# Neural-network predictions for real and hypothetical materials (not first-principles results)

Q: What does ML-r2SCAN+rVV10 with HSE06 band edges give for LaInO$_3$(010) with a Pb(001) overlayer?
A: The φ$_{Bn}$ is 1.59 eV.

Q: What does ML-r2SCAN, quasi-harmonic to first order give for Hg$_8$Tl (I4/mmm, no. 139)?
A: The direction-averaged linear expansion coefficient α$_L$(300 K) computed with the r2SCAN functional is 29.0 ppm/K.

Q: What does ML-r²SCAN give for the (221) surface of Ca3Fe2O5Cl2 (P4/mbm)?
A: The ionization potential is 4.93 eV.

Q: What does ML-r2SCAN with HSE06's shift give for Si$_{0.48}$Sr$_{0.26}$Ba$_{0.26}$O$_{0.564}$N$_{0.611}$ glass (remark: a learned potential made the glass; this method failed a lab check)?
A: The estimated Tauc bandgap E$_g$ is 3.50 eV.